Estimated by a model fitted to DFT

With ML-predicted r²SCAN+rVV10, we obtain for a CdP2(010) (Pna21)/AlN(11-20) (P63mc) stack an ideal work of separation of 0.7 J m⁻².
Calculations on an YSi2(10-10) (P6/mmm)/ScSb(100) (Fm-3m) stack with ML-predicted r²SCAN+rVV10 yield an ideal work of separation of 1.1 J m⁻².
With ML-predicted r²SCAN+rVV10, we obtain for P42/mnm TaO2(110) on Cmce Bi2TeO6(110) (remark: this method failed a lab check: work of separation) an ideal work of separation of 2.6 J m⁻².
With ML-predicted r²SCAN+rVV10, we obtain for a film of Ga(010) on S-terminated Ti2SC(0001) (remark: this method has passed no lab check, and failed one on pairs that react) an ideal work of separation of 1.4 J m⁻².